Surrogate-model predictions

| Formula | Method | Remark | Work of interfacial separation [J/m2] |
|---|---|---|---|
| BaAg2(011) on RuO2(110) | ML-r²SCAN+rVV10 | - | 1.97 |
| Cu3Sn(021) on CsH(100) | ML-r²SCAN+rVV10 | this method failed a lab check: work of separation | 0.81 |
| CaHI(001) on MgSb2O6(001) | ML-r²SCAN+rVV10 | - | 0.35 |
| Fm-3m Pt(100) on P4/nmm SmSF(001) | ML-r²SCAN+rVV10 | this method failed a lab check: work of separation | 2.14 |